Machine-learning estimates, not calculations

At the ML-predicted r²SCAN+rVV10 level, Immm V3B4(112) on P41212 Ti5Si4(100) shows a work of separation of 3.93 J/m².
At the ML-predicted r²SCAN+rVV10 level, AlInAs2 (100) [P-4m2] [zincblende (110)] with a Sc2Te3 (001) [Fddd] overlayer shows a work of separation of 1.1 J/m².
According to ML-predicted r²SCAN+rVV10, AlTaO4 (010) [Pbcn] with a V3Ge (110) [Pm-3n] overlayer (remark: this method failed a lab check: work of separation) has a work of separation of 2.44 J/m².
At the ML-predicted r²SCAN+rVV10 level, Ta3AlC2 (0001) [P6_3/mmc] with a Sn (100) [I4_1/amd] overlayer shows a work of separation of 3.14 J/m².
At the ML-predicted r²SCAN+rVV10 level, Nb3Au (111) [Pm-3n] with a MoO2 (100) [P4_2/mnm] overlayer shows a work of separation of 3.16 J/m².
At the ML-predicted r²SCAN+rVV10 level, P-3m1 Sb2Te(0001) on R-3m Sr2NBr(10-14) (remark: this method failed a lab check: work of separation) shows a work of separation of 0.5 J/m².
At the ML-predicted r²SCAN+rVV10 level, MgTe2 (100) [Pa-3] with a NbTe2 (10-1) [C2/m] overlayer (remark: this method failed a lab check: work of separation) shows a work of separation of 0.24 J/m².
At the ML-predicted r²SCAN+rVV10 level, Cmcm NbB(111) on Pmmn Ag3Sn(001) shows a work of separation of 2.46 J/m².